Machine-learned estimates follow: all values approximate what the named method would give, and none is a calculation or measurement. Some random noise has been added.

ML-estimated r2SCAN | an interface between Y2In and Si(111) containing substitutional Mg (remark: an idealized interface) | solute segregation energy (energy with the dopant at its preferred interface site less that with it in the semiconductor) | -3.0 eV
When MoSe2 monolayer with a single Bi atom replacing Se sitting right next to an adsorbed Ta atom is treated with ML-estimated HSE06, the binding energy (drop in energy from two distant neutral defects to one neutral pair) is about -0.1 eV.
Density functional theory with ML-estimated r2SCAN puts the interfacial work of separation (both surfaces relaxed, impurity retained by the one that binds it more strongly) for the Pd(111)/corundum-structured In2O3(11-20) interface after the addition of 5.4 atoms of Mg per square nanometre (remark: not checked against measurements) at 1.8 J/m².
Result for Os(0001) deposited over 5.7e14 atoms/cm² of Si on W-ended WC(0001) (remark: this method has passed no lab check, and failed one on pairs that react), ML-estimated r2SCAN+rVV10 level, film-substrate work of separation (including relaxation, with the impurity remaining on the surface where it is more stable): about 3.77 J/m².
With the ML-estimated HSE06 functional, the binding energy Eb (isolated defects minus complex) for neutral pair from neutral constituents for Nb_i–Li_i in MgO works out to 1.5 eV.
